Estimated by a model fitted to DFT

When Pm-3m TaIr3(111) on R-3m B13C2(0001) is calculated with ML-r2SCAN+rVV10, the work of separation is 5.59 J/m². When hexagonal YCo5 (10-10) deposited on trigonal BaMg2Bi2 (10-11) is calculated with ML-r2SCAN+rVV10 (remark: this method failed a lab check: work of separation), the work of separation is 1.67 J/m². We ran ML-r2SCAN+rVV10 on a film of Pd (111) on B-ended aluminium diboride-type TaB2 (0001) (remark: this method has passed no lab check, and failed one on pairs that react) and found that its work of separation is 3.92 J/m². When a film of K (110) on rock salt-type BaO (110) is calculated with ML-r2SCAN+rVV10 (remark: this method failed a lab check: a work of adhesion's change between two substrates), the work of separation is 0.58 J/m². We ran ML-r2SCAN+rVV10 on Fm-3m MgO(100) on Cmme Pb2OClF(010) and found that its work of separation is 0.27 J/m². We ran ML-r2SCAN+rVV10 on hexagonal Sr (10-10) deposited on rhombohedral CuGaO2 (01-12) (remark: this method failed a lab check: work of separation) and found that its work of separation is 1.66 J/m². When orthorhombic Al2TiO5 (011) deposited on orthorhombic Ca2GeO4 (100) is calculated with ML-r2SCAN+rVV10, the work of separation is 0.91 J/m². When hexagonal ZnS (0001)B deposited on orthorhombic Cu2HgSiS4 (010) is calculated with ML-r2SCAN+rVV10, the work of separation is 0.36 J/m². When tetragonal RuO2 (110) deposited on hexagonal SrP (10-10) is calculated with ML-r2SCAN+rVV10 (remark: this method failed a lab check: work of separation), the work of separation is 2.5 J/m². We ran ML-r2SCAN+rVV10 on cubic Mo3Ga (100) deposited on trigonal TiSe2 (0001) and found that its work of separation is 1.9 J/m². When orthorhombic ZrGe (001) deposited on orthorhombic Pd3Te2 (110) is calculated with ML-r2SCAN+rVV10, the work of separation is 2.26 J/m². We ran ML-r2SCAN+rVV10 on cubic RuAl (100) deposited on hexagonal Pt2B (0001) and found that its work of separation is 4.13 J/m². When hexagonal InN (0001)A deposited on rhombohedral RbYS2 (0001) is calculated with ML-r2SCAN+rVV10, the work of separation is 0.28 J/m². We ran ML-r2SCAN+rVV10 on P63/mmc Ti2AlC(0001) on Imma BaAg2(011) and found that its work of separation is 2.08 J/m². We ran ML-r2SCAN+rVV10 on Pnma CoB(210) on P4/mmm TiAl(110) and found that its work of separation is 4.3 J/m². When Fm-3m Li2Te(111) on Cmc21 Sr2Nb2O7(010) is calculated with ML-r2SCAN+rVV10, the work of separation is 0.7 J/m².